Neural-network predictions.

[ML-r2SCAN+rVV10 with HSE06 band edges] Pb(111) on HfSiO4(101) (zircon structure): n-type barrier height = 3.6 eV
[ML-r2SCAN+rVV10] Ru(10-11)/1L-GeS: unrelaxed work of separation W_sep = 3.5 J m⁻²
[ML-r2SCAN+rVV10] TlIn2I3 [P-3m1]: predicted energy gap = 1.4 eV
[ML-r2SCAN with HSE06 band edges] Zn5Se4S [R3m], Br_S (remark: further charges may be stable): (0/1-) CTL above the VBM = 2.7 eV
[ML-r2SCAN meta-GGA] La2MoO6 [P212121]: static dielectric constant ε0 = 24
[ML-r2SCAN meta-GGA] Hf13Pa2Ti3SiN17 [Cmmm]: shear modulus G = 152 GPa
[ML-r2SCAN meta-GGA] PbScO2F [P-1], T = 300 K: isotope-pure lattice thermal conductivity (LTC) = 2.1 W/mK
[ML-HSE06 hybrid DFT] (31-1) Gd5O4(TeO3)2Br3 surface [C2/m], from the bulk band edges: ionisation energy = 6.9 eV